crystal	symmetry	case	method	remark	result
C16H18RuS2	P-1	point defect N(S)	ML-r2SCAN+rVV10 with HSE06 band edges	further charges may be stable	transition level above valence band (0/-1) 2.09 eV
Pt2FeCr9	I-4m2	-	ML-DFT (r2SCAN)	-	plasma frequency 2.08 eV
ruthenium aluminide (110) on an antifluorite-structured lithium oxide (110) substrate	-	-	ML-r2SCAN+rVV10	this method failed a lab check	work of separation 1.34 J/m²
amorphous Ti28Te22P50	-	-	ML-r2SCAN+rVV10	a learned potential made the glass	Young's modulus 55 GPa